Estimated by a model fitted to DFT

{"formula": "Cmcm Nb2B3(010) on P63/mmc Dy(10-11)", "xc": "ML-estimated r2SCAN+rVV10", "work of separation [J/m²]": 3.2}
{"formula": "TiO2 (101) [P42/mnm] with a trigonal ZrTe2 (0001) overlayer", "xc": "ML-estimated r2SCAN+rVV10", "remark": "this method failed a lab check: work of separation", "work of separation [J/m²]": 0.3}
{"formula": "P-31m InSiTe3(0001) on P-3m1 Ge2Sb2Te5(0001)", "xc": "ML-estimated r2SCAN+rVV10", "work of separation [J/m²]": 0.4}
{"formula": "tetragonal TiAl3 (001) with a trigonal Ni2In3 (10-10) overlayer", "xc": "ML-estimated r2SCAN+rVV10", "work of separation [J/m²]": 3.1}
{"formula": "P2/c ZnWO4(110) on Pnma SrIn2O4(100)", "xc": "ML-estimated r2SCAN+rVV10", "work of separation [J/m²]": 2.2}
{"formula": "tetragonal CuGaS2 (110) with a cubic Ba3SnO (100) overlayer", "xc": "ML-estimated r2SCAN+rVV10", "remark": "this method failed a lab check: work of separation", "work of separation [J/m²]": 1.6}
{"formula": "cubic HfPdSn (100) with an orthorhombic Ti3B4 (001) overlayer", "xc": "ML-estimated r2SCAN+rVV10", "remark": "this method failed a lab check: work of separation", "work of separation [J/m²]": 2.7}
{"formula": "rhombohedral Bi (01-15) with a hexagonal NbSe2 (0001) overlayer", "xc": "ML-estimated r2SCAN+rVV10", "work of separation [J/m²]": 0.5}
{"formula": "Pnma BaCu2S2(101) on P-421m BaS3(100)", "xc": "ML-estimated r2SCAN+rVV10", "work of separation [J/m²]": 1.2}
{"formula": "rock-salt HgPo (100) with a tetragonal InBi (001) overlayer", "xc": "ML-estimated r2SCAN+rVV10", "work of separation [J/m²]": 0.6}
{"formula": "orthorhombic CaH2 (100) with a cubic TaC (100) overlayer", "xc": "ML-estimated r2SCAN+rVV10", "remark": "this method failed a lab check: work of separation", "work of separation [J/m²]": 1.7}
{"formula": "tetragonal TaO2 (101) with a CsCl-type NdHg (110) overlayer", "xc": "ML-estimated r2SCAN+rVV10", "work of separation [J/m²]": 2}
{"formula": "cubic ZrB12 (110) with a fluorite-type NiSi2 (110) overlayer", "xc": "ML-estimated r2SCAN+rVV10", "work of separation [J/m²]": 3.2}
{"formula": "hcp Er (0001) with a TiSi2 (010) [Fddd] overlayer", "xc": "ML-estimated r2SCAN+rVV10", "work of separation [J/m²]": 3.1}
{"formula": "RuAl (110) in contact with HfGeO4 (112) (scheelite type)", "xc": "ML-estimated r2SCAN+rVV10", "remark": "this method failed a lab check: a work of adhesion's change between two substrates", "work of separation [J/m²]": 2.2}
{"formula": "B2 TiTc (100) with a bcc Cr (111) overlayer", "xc": "ML-estimated r2SCAN+rVV10", "work of separation [J/m²]": 5.3}
{"formula": "orthorhombic CsO (011) with a rhombohedral MgCN2 (01-12) overlayer", "xc": "ML-estimated r2SCAN+rVV10", "work of separation [J/m²]": 0.3}
{"formula": "CuPd (110) in contact with Ta-terminated TaN (10−11) (tungsten carbide structure)", "xc": "ML-estimated r2SCAN+rVV10", "remark": "this method has passed no lab check, and failed one on pairs that react", "work of separation [J/m²]": 4.2}
{"formula": "orthorhombic Cu2GeTe3 (010) with an antiperovskite Ti3AlN (110) overlayer", "xc": "ML-estimated r2SCAN+rVV10", "work of separation [J/m²]": 3.1}
{"formula": "fcc Ni (111) with a cubic ScPt3 (111) overlayer", "xc": "ML-estimated r2SCAN+rVV10", "work of separation [J/m²]": 3.9}
{"formula": "cubic ZnS (110) with an orthorhombic CuTe (001) overlayer", "xc": "ML-estimated r2SCAN+rVV10", "remark": "this method failed a lab check: work of separation", "work of separation [J/m²]": 0.3}
{"formula": "hexagonal GaN (0001)A with a hexagonal TaB2 (0001) overlayer", "xc": "ML-estimated r2SCAN+rVV10", "remark": "this method failed a lab check: work of separation", "work of separation [J/m²]": 4.7}
{"formula": "L21 Co2FeAl (111) with a tetragonal Nb4O5 (101) overlayer", "xc": "ML-estimated r2SCAN+rVV10", "work of separation [J/m²]": 3}
{"formula": "Pm-3n Nb3Au(110) on F-43m AlSb(110)", "xc": "ML-estimated r2SCAN+rVV10", "remark": "this method failed a lab check: work of separation", "work of separation [J/m²]": 2.6}
{"formula": "cubic MgAg (111) with a hexagonal NbN (10-10) overlayer", "xc": "ML-estimated r2SCAN+rVV10", "work of separation [J/m²]": 1.7}
{"formula": "rhombohedral IrF3 (10-11) with a tetragonal AcOBr (001) overlayer", "xc": "ML-estimated r2SCAN+rVV10", "work of separation [J/m²]": 0.6}
{"formula": "marcasite-type CuSe2 (010) with a tetragonal Nb5Si3 (110) overlayer", "xc": "ML-estimated r2SCAN+rVV10", "work of separation [J/m²]": 3.7}
{"formula": "orthorhombic Mo2C (101) with a FeB-type ZrGe (001) overlayer", "xc": "ML-estimated r2SCAN+rVV10", "work of separation [J/m²]": 3.7}
{"formula": "I4/mmm Ca4As2O(001) on I4/mmm Rb2CaH4(001)", "xc": "ML-estimated r2SCAN+rVV10", "work of separation [J/m²]": 0.7}
{"formula": "monoclinic Cu2SnS3 (010) with a fluorite-type PtIn2 (111) overlayer", "xc": "ML-estimated r2SCAN+rVV10", "remark": "this method failed a lab check: work of separation", "work of separation [J/m²]": 1.2}
{"formula": "hexagonal MoS2 (0001) with a bcc Ta (111) overlayer", "xc": "ML-estimated r2SCAN+rVV10", "remark": "this method failed a lab check: work of separation", "work of separation [J/m²]": 1.7}
{"formula": "P63/mmc Ti2GaN(10-11) on P-6m2 MoP(10-11)", "xc": "ML-estimated r2SCAN+rVV10", "work of separation [J/m²]": 3.4}